FeCuGa2 [I4/mmm]; ML-DFT (r2SCAN) (remark: probably metallic, and in good metals electrons carry most of the heat); minimum lattice thermal conductivity 1.03 W/(m K)
Nb2V3Rh [P212121]; ML-DFT (r2SCAN) (remark: probably metallic, and in good metals electrons carry most of the heat); minimum lattice thermal conductivity 1.12 W/(m K)
Li5Ti4Cu [P4/mmm]; ML-DFT (r2SCAN) (remark: probably metallic, and in good metals electrons carry most of the heat); minimum lattice thermal conductivity 1.01 W/(m K)
SiSeF8 [I-4]; ML-r2SCAN+rVV10; minimum lattice thermal conductivity 0.608 W/(m K)
BaAuPt4 [P21/c]; ML-DFT (r2SCAN) (remark: probably metallic, and in good metals electrons carry most of the heat); minimum lattice thermal conductivity 0.556 W/(m K)
MoCoSi [Imma]; ML-DFT (r2SCAN) (remark: probably metallic, and in good metals electrons carry most of the heat); minimum lattice thermal conductivity 1.76 W/(m K)
Ta3W3Cu2 [Pmc2_1]; ML-DFT (r2SCAN) (remark: probably metallic, and in good metals electrons carry most of the heat); minimum lattice thermal conductivity 0.85 W/(m K)
K2Mg(SeO3)2 [R-3m]; ML-DFT (r2SCAN); minimum lattice thermal conductivity 1.02 W/(m K)
MgTaZn2O6 [P1]; ML-r2SCAN+U; minimum lattice thermal conductivity 1.34 W/(m K)
Ti2Al [P42/mnm]; ML-DFT (r2SCAN) (remark: probably metallic, and in good metals electrons carry most of the heat); minimum lattice thermal conductivity 1.33 W/(m K)
Zr3RuAu2 [P4/mmm]; ML-DFT (r2SCAN) (remark: probably metallic, and in good metals electrons carry most of the heat); minimum lattice thermal conductivity 0.630 W/(m K)
Ti5In2 [C2/m]; ML-DFT (r2SCAN) (remark: probably metallic, and in good metals electrons carry most of the heat); minimum lattice thermal conductivity 0.88 W/(m K)